Estimates, from a fitted model

Columns: ML-estimated bulk modulus [GPa]; ML-estimated heat conductivity [W/(m K)]
ZnSnS3: 38.3 2.06
Zn5Co3I4O18: 54 1.37
half-Heusler MnAsNi: 100 12.8
Mn0.84Mg0.16Cr2O4: 198 7.5
HfAl1.3Zn1.7: 108 42.5
NdTb: 36.6 9.6
K3Cd2Co6N11: 74 8.6
Cs0.5Rb0.5: 2.22 25.0
CeAl2Ge2: 75 22.1
Fe4Ag2Sn2TeSe8: 41.8 1.18
Mn4GeN4: 142 8.0
CuGd2O6Rh: 160 3.89
BaDy2Fe2Se7: 49.9 0.92
MgMnF6: 32.2 4.89
Cr2O4Rb3: 47.2 1.90
Ta0.97Al0.03C0.964: 340 43.0